These calculated values have been blurred a little, so none is exact

At the approximate HSE06 level, the complex formed by Al replacing Zn and Na replacing Zn (Al_Zn–Na_Zn) in zinc-blende ZnS [F-43m, No. 216] shows a binding energy E_b (> 0 is attractive) for neutral pair from neutral constituents of 3.76 eV.
According to approximate HSE06, the complex formed by N replacing O and Y replacing Hf (N_O–Y_Hf) in HZO (HfZrO4) [Pc, No. 7] (compositionally ordered alloy) has a binding energy E_b (> 0 is attractive) for neutral pair from neutral constituents of 1.32 eV.
According to approximate HSE06, the complex formed by C replacing N and Ge replacing Al (C_N–Ge_Al) in wurtzite aluminum nitride has a transition level ε(+/0) measured from the VBM of 1.3 eV.
At the approximate HSE06 level, W on Mo's site next to interstitial H in 2H-MoS2 [P63/mmc] shows a binding energy E_b (> 0 is attractive) for W_Mo⁰ + H_i⁻ ⇌ (W_Mo-H_i)⁻ of 0.26 eV.
At the approximate HSE06 level, the complex formed by Fe replacing Ga and the Ga vacancy (Fe_Ga–V_Ga) in wurtzite gallium nitride [P63mc, No. 186] shows a transition level ε(0/−) measured from the VBM of 1.46 eV.
According to approximate r2SCAN, Ru migration by the interstitial mechanism in Al2O3 [R-3c] (corundum, charge +1, unpaired electrons: 1) has a 2D migration barrier in the (0 0 1) plane of 2.68 eV.
At the approximate HSE06 level, Al on Hf's site next to La on Hf's site in monoclinic HfO2 [P21/c] (remark: the host may rearrange around Al_Hf–La_Hf(0)) shows a binding energy E_b (> 0 is attractive) for neutral pair from neutral constituents of 2.21 eV.
At the approximate HSE06 level, the complex formed by Y replacing Ca and the Ca vacancy (Y_Ca–V_Ca) in calcium fluoride (CaF2) [Fm-3m, No. 225] shows a binding energy E_b (> 0 is attractive) for Y_Ca⁺ + V_Ca²⁻ ⇌ (Y_Ca-V_Ca)⁻ of 0.95 eV.
According to approximate HSE06, the complex formed by Zn replacing Ga and the Ga self-interstitial (Zn_Ga–Ga_i) in β-gallium oxide (remark: at or just beyond a band edge in HSE06) has a transition level ε(2+/0) measured from the VBM of 3.98 eV.
At the approximate HSE06 level, the complex formed by N replacing P and O replacing P (N_P–O_P) in ZB indium phosphide shows a binding energy E_b (> 0 is attractive) for N_P⁰ + O_P⁰ + e⁻ ⇌ (N_P-O_P)⁻ of 0.57 eV.
At the approximate HSE06 level, a Sn-vacancy complex (Sn_C–V_C) in cubic diamond (carbon) shows a transition level ε(+/0) measured from the VBM of 0.85 eV.
According to approximate HSE06, C on La's site in hexagonal La2O3 [P-3m1] (remark: a lower state of C_La(+2) may be missing; C_La can rearrange into a lower defect; the host may rearrange around C_La(+3)) has a transition level ε(3+/2+) measured from the VBM of 0.62 eV.